CuSn3Yb5 (P63/mcm, #193)
functional: ML-r²SCAN
plasma frequency: 1.85 eV

SrCo4Al2Ge2 (P4/mmm)
functional: ML-r²SCAN
plasma frequency: 3.21 eV